Estimated by a model fitted to DFT

## Ge in Fd-3m, Sn atom at an interstitial site in charge state +1, diamond-cubic
ML-predicted r2SCAN results
migration barrier: 1.01 eV

## ZnO in P63mc, migration of interstitial Br, wurtzite, charge +3
estimated HSE06 results
rate-limiting migration barrier: 1.1 eV